Machine-learning estimates, not calculations

Compound & Theory & Remark & Work of separation W_sep [J m⁻²] \\
\hline
L12 NbRh3(100)/cubic TbHg(111) stack & estimated r2SCAN+rVV10 & - & 3.6 \\
Im-3m Ta(110) on C2/m NbAs2(001) & estimated r2SCAN+rVV10 & - & 4.2 \\
L12 ThRh3(100)/CsCl-type PrHg(110) stack & estimated r2SCAN+rVV10 & - & 3.7 \\
CsCl-type NdCd(100)/hexagonal Zr5Ge3(10-10) stack & estimated r2SCAN+rVV10 & - & 2.8 \\
hexagonal Pt2Si3(0001)/β-BaCu4S3(010) stack & estimated r2SCAN+rVV10 & this method failed a lab check: work of separation & 1.1 \\
rhombohedral YOF(0001)/tetragonal Ba2TiSi2O8(110) stack & estimated r2SCAN+rVV10 & - & 0.8 \\
Co(0001) on a LaInO3(010) substrate & estimated r2SCAN+rVV10 & this method failed a lab check: a work of adhesion's change between two substrates & 2.1 \\
hexagonal NbN(10-10)/hexagonal perovskite Ba5Ta4O15(0001) stack & estimated r2SCAN+rVV10 & this method failed a lab check: work of separation & 0.5 \\
hexagonal Ta2GaC(0001)/orthorhombic YSi(111) stack & estimated r2SCAN+rVV10 & - & 3.4 \\
orthorhombic Ta5B6(010)/orthorhombic AuSn4(010) stack & estimated r2SCAN+rVV10 & - & 2.2 \\
orthorhombic CoB(210)/tetragonal SnF4(001) stack & estimated r2SCAN+rVV10 & this method failed a lab check: work of separation & 0.6 \\
rutile IrO2(100)/hexagonal NbAu2(10-11) stack & estimated r2SCAN+rVV10 & - & 3.4 \\